Machine-learning estimates, not calculations

Q: What does estimated r²SCAN+rVV10 give for Ni<sub>3</sub>Se<sub>2</sub>(01-12) on ZrB<sub>12</sub>(110)?
A: The work of separation (WoS) is 1.82 J/m².

Task: estimate the estimated r²SCAN+rVV10 result for Fm-3m Ba2MgWO6(100) on I-4 Cu2ZnGeTe4(100).
Answer: work of separation (WoS) 0.49 J/m²

Task: estimate the estimated r²SCAN+rVV10 result for Ce(001) on Ti-ended Ti5Si3(10−11) (Mn5Si3 structure) (remark: this method has passed no lab check, and failed one on pairs that react).
Answer: interfacial cleavage energy 2.91 J/m²

Q: What does estimated r²SCAN+rVV10 give for Ga(010) on V-ended VB2(0001) (aluminium diboride structure) (remark: this method has passed no lab check, and failed one on pairs that react)?
A: The interfacial cleavage energy is 3.99 J/m².

Task: estimate the estimated r²SCAN+rVV10 result for YPO<sub>4</sub>(100) on SrAu<sub>2</sub>O<sub>4</sub>(112).
Answer: work of separation (WoS) 0.59 J/m²

Q: What does estimated r²SCAN+rVV10 give for I4/m Ti5Se4(100) on Fm-3m Pd(100)?
A: The work of separation (WoS) is 2.48 J/m².

Task: estimate the estimated r²SCAN+rVV10 result for TaTe<sub>2</sub>(20-1) on V<sub>6</sub>Si<sub>5</sub>(010).
Answer: work of separation (WoS) 1 J/m²

Q: What does estimated r²SCAN+rVV10 give for Ta<sub>2</sub>C(0001) on CuBSe<sub>2</sub>(101) (remark: this method failed a lab check: work of separation)?
A: The work of separation (WoS) is 2.76 J/m².

Task: estimate the estimated r²SCAN+rVV10 result for ScAl<sub>3</sub>(111) on A15 W(100).
Answer: work of separation (WoS) 4.2 J/m²

Task: estimate the estimated r²SCAN+rVV10 result for TiAl(101) on BaF<sub>2</sub>(111) (remark: this method failed a lab check: a work of adhesion's change between two substrates).
Answer: interfacial cleavage energy 0.65 J/m²

Q: What does estimated r²SCAN+rVV10 give for Fddd Ag2SO4(011) on Pnma LaGaO3(001)?
A: The work of separation (WoS) is 1.26 J/m².

Q: What does estimated r²SCAN+rVV10 give for CaI<sub>2</sub>(0001) on Sc<sub>2</sub>S<sub>3</sub>(001)?
A: The work of separation (WoS) is 0.26 J/m².

Task: estimate the estimated r²SCAN+rVV10 result for Pm-3m HoRh(110) on Im-3m Ta(110).
Answer: work of separation (WoS) 3.97 J/m²

Q: What does estimated r²SCAN+rVV10 give for PtSb(10-11) on Ni(110)?
A: The work of separation (WoS) is 3.07 J/m².

Task: estimate the estimated r²SCAN+rVV10 result for AgMg(110) on quartz-type SiO<sub>2</sub>(0001) (remark: this method failed a lab check: a work of adhesion's change between two substrates).
Answer: interfacial cleavage energy 0.28 J/m²

Q: What does estimated r²SCAN+rVV10 give for YbSi<sub>2</sub>(10-11) on Mg<sub>2</sub>NF(101) (remark: this method failed a lab check: work of separation)?
A: The work of separation (WoS) is 1.17 J/m².

Task: estimate the estimated r²SCAN+rVV10 result for Pm-3m PrCd(111) on P6/mmm YSi2(10-11).
Answer: work of separation (WoS) 1.98 J/m²

Q: What does estimated r²SCAN+rVV10 give for P4/nmm LiOH(001) on R-3m MgCN2(01-12)?
A: The work of separation (WoS) is 0.34 J/m².

Task: estimate the estimated r²SCAN+rVV10 result for PrB<sub>6</sub>(111) on PtTe(0001).
Answer: work of separation (WoS) 0.67 J/m²

Q: What does estimated r²SCAN+rVV10 give for P-6m2 NbN(10-10) on P63/mmc YSF(0001) (remark: this method failed a lab check: work of separation)?
A: The work of separation (WoS) is 0.64 J/m².

Q: What does estimated r²SCAN+rVV10 give for CrO<sub>2</sub>(101) on PtSi(011)?
A: The work of separation (WoS) is 2.44 J/m².

Q: What does estimated r²SCAN+rVV10 give for PtSb(10-10) on PdGe(111)?
A: The work of separation (WoS) is 1.6 J/m².

Q: What does estimated r²SCAN+rVV10 give for P63/mmc Ti2AlC(0001) on P63mc PbI2(0001) [4H polytype] (remark: this method failed a lab check: work of separation)?
A: The work of separation (WoS) is 1.37 J/m².

Task: estimate the estimated r²SCAN+rVV10 result for RbCaF<sub>3</sub>(100) on TiO<sub>2</sub>(100) (P4<sub>2</sub>/mnm).
Answer: work of separation (WoS) 0.69 J/m²